# A fitted model's guesses for materials that may not exist

ML-r2SCAN run on LaSi/ZnO (10-10) stack finished: interfacial energy = -3.17 J/m2
ML-r2SCAN run on Se in Al at 450 K finished: ΔG_seg (bulk → GB) = -0.93 eV